# Approximate values from a learned model for real and hypothetical materials (not calculations)

At the ML-r2SCAN level, ScNi3Ge2 [#12] shows a heat of formation of -0.55 eV per atom. According to ML-HSE06 + SOC, the AlSb0.3125As0.6875/In0.4375Ga0.5625As0.75Sb0.25 heterojunction on In0.9375Al0.0625As(001) (remark: this method failed a lab check) has an electron barrier from AlAs0.6875Sb0.3125 into In0.4375Ga0.5625As0.75Sb0.25 of -0.72 eV. According to ML-r²SCAN+rVV10, amorphous Ge–Te–Se (25 at.% Ge, 22 at.% Te and 53 at.% Se) (remark: a learned potential made the glass) has a formation energy per atom of -0.11 eV per atom. According to ML-r²SCAN+rVV10, LiTl4Ge2H4F9 [#2] has an average electron effective mass of 0.80 m_0. According to ML-r2SCAN, the Zn3La/amorphous HfO2 interface (remark: a learned potential made the glass) has an unrelaxed W_sep of 2.33 J m-2. According to ML-r²SCAN+rVV10 with HSE06 band edges, monolayer MoS2 on Pd(111) (remark: this method failed a lab check) has an electron Schottky barrier of 0.93 eV. At the ML-PBEsol level, Sn3Ta7O20 [#9] shows a compression modulus of 130 GPa. According to ML-r²SCAN with HSE06 band edges, a F atom occupying an O lattice site in LuNbO4 [#13] (remark: further charges may be stable) has a (1+/0) level relative to the valence band maximum of 3.97 eV. According to ML-HSE06, a (010)-oriented GaTi2SbO8 surface [#13] (from the bulk band edges) has an ionisation energy of 8.70 eV. According to ML-r2SCAN, SbIr3Rh3Au [#186] has an estimated band-gap energy of 0.00 eV. According to an ML model of a dielectric-dependent hybrid + SOC, the β-Ga1.75In0.25O3/β-Al0.25In0.5Ga1.25O3 heterojunction on β-Ga2O3(−201) (remark: this method failed a lab check) has an electron barrier from β-In0.25Ga1.75O3 into β-Al0.25In0.5Ga1.25O3 of 0.00 eV. At the ML-r2SCAN level, Nd3NpO7 [#63] shows a shear modulus of 62 GPa. At the ML-HSE06 level, C14H12Cl2N2O [#2] shows an estimated band-gap energy of 3.69 eV. According to ML-r2SCAN, the (241) surface of Ti6Zr2F [C2/c] has a work function Φ of 3.74 eV. According to ML-r²SCAN+rVV10 with HSE06 band edges, a Ta atom occupying a Zr lattice site in ZrS2 [#164] (remark: further charges may be stable) has a (1+/0) level relative to the valence band maximum of 1.40 eV. At the ML-r2SCAN level, an amorphous SiO2/HfO2 stack with an oxide layer whose cations are 75% neodymium and 25% molybdenum (remark: a learned potential made the glass; this method failed a lab check; the HfO2 is largely crystalline) shows a threshold-voltage change (ΔV_TH) of -0.445 V. According to ML-r2SCAN, CuPdCl6 [#2] has a shear modulus of 8.7 GPa. According to ML-r2SCAN, TlBO3 [#11] has an isotope-pure κ_ph at T = 300 K, averaged over directions (BTE, r2SCAN) of 3.7 W/mK. According to ML-r²SCAN+rVV10 with HSE06 band edges, F-43m GaSb(111)B on Fm-3m K2O(111) has a hole barrier from GaSb into K2O of 1.60 eV. According to ML-r2SCAN, Ba2Ca2P6O19 [#4] has an estimated band-gap energy of 6.18 eV. At the ML-r²SCAN and r²SCAN+rVV10 level, NaLiSnSe3 [P-1] shows an electronic dielectric constant of 5.21. According to ML-r²SCAN+rVV10, Fd-3m Mg2GeO4(110) on Pa-3 PtAs2(110) (remark: this method failed a lab check) has an interface separation energy of 1.59 J m-2. At the ML-r2SCAN level, a (001)-oriented TmPtAl surface [#62] shows a γ_surf of 1.67 J m-2. At the ML-r2SCAN level, K2Sr2BiAsO6 [P21] shows an estimated band-gap energy of 3.19 eV. At the ML-r2SCAN level, amorphous Sn–Ag–Sb–Se (13 at.% Sn, 5 at.% Ag, 13 at.% Sb and 69 at.% Se) (remark: a learned potential made the glass) shows a total dielectric constant (electronic + ionic) of 19.2. According to ML-r²SCAN+rVV10, CsY5Ti2S12 [C2/m] has a compression modulus of 32.3 GPa. According to ML-PBEsol, Hf9ZrCu6Au2 [P-43m] has a resistivity ρ at 300 K of 84 uOhm cm. At the ML model of a dielectric-dependent hybrid + SOC level, the β-Al1.5In0.25Ga0.25O3/β-Al1.25In0.5Ga0.25O3 heterojunction on β-Ga2O3(010) (remark: this method failed a lab check) shows a hole barrier from β-Al1.5In0.25Ga0.25O3 into β-Al1.25In0.5Ga0.25O3 of -0.04 eV. According to ML-r2SCAN, the (010) surface of C2H4O6P2Sn2 [P21/c] has a meta-GGA (r2SCAN) adsorption energy for *H of 1.14 eV. At the ML-r²SCAN+rVV10 with HSE06 band edges level, the interface between Au(111) and orthorhombic perovskite-type LaScO3(001) shows an electron Schottky barrier of 3.26 eV. According to ML-HSE06 + SOC, the Si0.625Ge0.3125Sn0.0625/Ge0.65625Si0.34375 heterojunction on Si(001) (remark: this method failed a lab check) has a hole barrier from Si0.625Ge0.3125Sn0.0625 into Si0.34375Ge0.65625 of -0.14 eV. According to ML-r2SCAN, InP(001) with a VP overlayer has an interfacial energy of 1.36 J m-2.